Rough figures, taken from calculations and perturbed at random.

Checked the approximate PBE0 (6-/8-) level relative to the valence band maximum for a Ta_Hf-Al_Hf pair in hafnia (HfO2) (Pca21, #29) (remark: some electrons of Al_Hf–Ta_Hf(-6) may be the host's own; Al_Hf–Ta_Hf(-6) may not be converged; some electrons of Al_Hf–Ta_Hf(-8) may be the host's own; Al_Hf–Ta_Hf(-8) may not be converged) and got about 6.20 eV.
In approximate PBE0, the (2+/+) level relative to the valence band maximum associated with a v_O-v_O pair in cubic yttria is about 3.93 eV.
The entry for a Ti_Al-C_Al pair in α-aluminum oxide (remark: C_Al–Ti_Al(-3) has rearranged away from the named sites; C_Al–Ti_Al(-4) has rearranged away from the named sites; the host may rearrange around C_Al–Ti_Al(-4)) records the approximate HSE06 (3-/4-) level relative to the valence band maximum as 6.4 eV.
Q: What is the approximate HSE06 (0/2-) level relative to the valence band maximum for a La_Zr-La_Zr pair in m-zirconium dioxide (remark: the host may rearrange around La_Zr–La_Zr(0))? A: about 1.01 eV.
For a N_O-C_O pair in HZO (HfZrO4) (Pc, #7, long-range-ordered alloy) (remark: a level of C_O–N_O may be missing), we find the approximate PBE0 (+/0) level relative to the valence band maximum to be about 3.8 eV.
Based on approximate HSE06, the (0/-) level relative to the valence band maximum for a La_Hf-La_Hf pair in hafnium silicate (HfSiO4) (I41/amd, #141) is estimated at 0.53 eV.
What does approximate HSE06 give for the (2+/-) level relative to the valence band maximum of a Si_Zr-N_O pair in monoclinic zirconium dioxide? 2.59 eV.
Method: approximate HSE06; property: (2-/3-) level relative to the valence band maximum; structure: C on As's site next to a vacancy of Ga in zinc-blende GaAs (F-43m) (remark: C_As–v_Ga can rearrange into a lower defect); value: 0.73 eV.
According to approximate HSE06, the (2+/0) level relative to the valence band maximum for a v_As-C_As pair in gallium arsenide (GaAs) equals about 0.71 eV.
For reference, the approximate HSE06 (0/-) level relative to the valence band maximum for a Fe_Ga-Al_Ga pair in gallium nitride (GaN) is about 2.49 eV.
